# Properties predicted by machine learning for known or invented materials (not simulated directly)

Task: estimate the ML-DFT (r2SCAN) result for a dilute Ta solute in Ir [P6₃/mmc].
Answer: heat of solution from its element -2.3 eV